These calculated values have been blurred a little, so none is exact.

With approximate r²SCAN+rVV10, the work per unit area to rigidly separate the interface for Y(0001)/GaS monolayer (remark: the sheet didn't stay whole) is 5.24 J/m^2.
Note that the approximate r²SCAN+rVV10 with HSE06 band edges band offset CBM(KLaTe2) − CBM(Zr3GeO8) for R-3m KLaTe2(01-12) on I-42m Zr3GeO8(101) is 0.6 eV.
According to approximate r²SCAN+rVV10 with HSE06 band edges, the band offset VBM(HfS2) − VBM(PtTeS) for the 2D heterostructure PtTeS/HfS2 (remark: this method failed a lab check: barrier for holes) equals about -0.27 eV.
Approximate r2SCAN meta-GGA puts the band offset shift (Al0.25Ga0.75N − GaN) for P in place of N at the interface of Al0.25Ga0.75N on GaN(0001) (0.71×10¹⁴ per cm²) at about -0.06 eV.
The approximate r²SCAN+rVV10 with HSE06 band edges result for the band offset VBM(MoO3) − VBM(InSe) of the 2D heterostructure InSe/MoO3 (remark: unreliable, as it has next to no gap; this method failed a lab check: barrier for holes) is -2.63 eV.
As for the Sb-doped a-Co0.50Si0.50/Si contact (sample 2, dopant on Si site 1 in plane 5, with 4 Si neighbors), the n-SBH change with approximate HSE06 (VASP, unrelaxed) comes out at -1.57 eV.
The approximate r2SCAN meta-GGA functional places the energy required to form a vacancy for Mo migration by the vacancy mechanism in Rh (Fm-3m, fcc, on Rh's site, paired with a vacancy of Rh) at 1.78 eV.
We consider Pb substituting for Ge or Si at the interface between Si0.5Ge0.5 and the Ge(001) substrate (sheet concentration of 1.55×10¹⁴ atoms/cm²) (remark: the alloy is an ordered stand-in), for which the approximate HSE06 hybrid DFT shift in band alignment of Si0.5Ge0.5 with respect to germanium is about 0.0 eV.
The table lists the approximate r2SCAN meta-GGA dopant energy in bulk Si relative to bulk Si0.75Ge0.25 for Br as an interstitial at the interface of Si on Si0.75Ge0.25(001) (1.66×10¹⁴ per cm²) (remark: the alloy is an ordered stand-in) as 0.0 eV.
[approximate r2SCAN meta-GGA] The grain boundary segregation energy per defect for a Σ17(410) copper grain boundary with the atoms at its large-volume site and its small-volume site removed is about -0.4 eV.
Checked the approximate HSE06 hybrid DFT (-2/-3) triple acceptor level below the conduction band for the O–vacancy complex (ON–VN) in beta-silicon nitride (remark: O_N–v_N(-2) has rearranged away from the named sites; the host may rearrange around O_N–v_N(-3)) and got about 0.91 eV.
The entry for C on O's site next to Zr on In's site in bixbyite In2O3 (Ia-3) (remark: the host may rearrange around C_O–Zr_In(+5); C_O–Zr_In(+5) may not be converged; C_O–Zr_In(+2) has rearranged away from the named sites) records the approximate r2SCAN meta-GGA (+5/+2) transition level above the valence band as about 0.95 eV.
[approximate r²SCAN (VASP, relaxed, k points: 6, spin orbit: False)] The segregation energy relative to the bulk for substitutional In on Si site 2 (2 Ge and 2 Si neighbors) in layer 3 of the a-Ti0.50(Si,Ge)0.50/Si0.5Ge0.5 interface (sample 9) is -0.6 eV.
Next is substitutional Ga on Si site 1 (1 Ge and 3 Si neighbors) in layer 1 of the a-Ti0.33(Si,Ge)0.67/Si0.5Ge0.5 interface (sample 3), where approximate r²SCAN (VASP, relaxed) puts the segregation energy relative to the bulk at about -0.30 eV.
System: Mg on Zn's site next to W on In's site in InGaZnO4 (P2/m, an ordered alloy); functional: approximate HSE06 hybrid DFT; association energy (positive means attraction) for neutral pair from neutral constituents: -0.04 eV.
This section concerns Mg_Al or Mg_Ga at the AlN/GaN(0001) interface (sheet concentration of 2.85×10¹⁴ atoms/cm²), whose ΔE_seg (GaN bulk → interface) in approximate r2SCAN meta-GGA is 0.0 eV.
We consider Fm-3m TiC(100) on a Pnma GeSe(100) substrate (remark: this method failed a lab check: a barrier's change between two metals on one substrate), for which the approximate r²SCAN+rVV10 with HSE06 band edges Schottky barrier height for holes is 0.70 eV.
